At the ML-RPBE level, the (001) surface of RhIr2Au3Be4 (Amm2) shows a RPBE-calculated adsorption energy E$_{ads}$ for CO of -1.63 eV. At the ML-RPBE level, the (001) surface of TiWC2 (Pnma) shows a RPBE-calculated adsorption energy E$_{ads}$ for OH of -0.64 eV. According to ML-r²SCAN, the (100) YFe$_2$GeSi surface (I4mm) has a r2SCAN-calculated hydrogen adsorption energy ΔE_H of -0.70 eV. According to ML-r²SCAN, the (10$\bar{1}$6) surface plane of Pt$_3$Li$_2$ intermetallic (P3m1) has a r2SCAN-calculated sulfur adsorption energy ΔE_S of -2.32 eV. At the ML-BEEF-vdW, on RPBE's structures level, the (001) surface plane of scandium hafnium boride (ScHfB$_2$) (Amm2) shows a ΔE$_{ads}$ of H* (DFT, BEEF-vdW) of -0.84 eV. According to an ML model of the study of adsorption in HSE06 (starting from r2SCAN's structures), the (11-20) surface of MgTiSiNiO2 (P-31m) has an E$_{ads}$ of CO (HSE06) of -1.39 eV. At the ML model of the study of adsorption in HSE06+D4 (starting from r2SCAN's structures) level, the (101) Cd$_2$GeAs$_4$ surface (Pnma) shows an energy change on sulfur adsorption using the HSE06 hybrid functional with Grimme's D4 dispersion of -0.25 eV. According to an ML model of the study of adsorption in HSE06 (starting from r2SCAN's structures), the (001) Au$_5$GeBi surface (P4/mmm) has an E$_{ads}$ of OH (HSE06) of 0.67 eV. According to ML-r²SCAN, the (001) surface of CsInF4 (P4/mmm) has a r2SCAN-calculated fluorine adsorption energy ΔE_F of 2.56 eV. According to ML-r²SCAN, the (100) surface plane of potassium tantalum sulfide (KTaS$_3$) (Pm$\bar{3}$m) has a r2SCAN-calculated fluorine adsorption energy ΔE_F of -0.01 eV. According to ML-RPBE, the (101) surface plane of Dy$_2$O$_2$(SO$_4$) (C2/c) has an adsorption energy of atomic hydrogen at the GGA-RPBE level of 1.54 eV. According to an ML model of the study of adsorption in HSE06+D4 (starting from r2SCAN's structures), the (001) surface of HfCrPtRh (I-4m2) has an energy change on hydrogen adsorption using the HSE06 hybrid functional with Grimme's D4 dispersion of -0.78 eV.